Estimates, from a fitted model

The ML-estimated dielectric constant shown by NaZnVO4 is 6.7.
Yes — the room-temperature ML-estimated relative permittivity of Pd(KCl4)Cl is 6.5.
In the case of TmCaPO, the room-temperature ML-estimated static dielectric constant is 15.7.
Inset: BaBe2InN3; ML-estimated low-frequency dielectric constant = 15.5.